Estimates, from a fitted model

Columns: ML-estimated room-temperature thermal conductivity [W/(m K)]; ML-estimated bulk modulus K [GPa]
Ce$_{0.8}$Sc$_{0.2}$S | 6.8 80
Nd$_3$Mg$_{0.5}$SnS$_{6.97}$Se$_{0.03}$ | 0.84 64
Ba$_{0.6}$Sr$_{2.4}$N$_{0.92}$Ge$_{0.06}$Sb | 1.16 43
Ca1.008Mg0.9545Zn0.003Mn0.0295Cu0.005C2O6 | 5.8 100
Ce$_3$Ba$_2$S$_6$Se$_2$ | 1.35 54
RbNa$_{0.97}$K$_{0.03}$O (P4/nmm, no. 129) | 1.46 34
MnCs$_4$F$_6$ | 0.78 29
ZnSnP$_{0.2}$As$_{1.8}$ | 2.72 63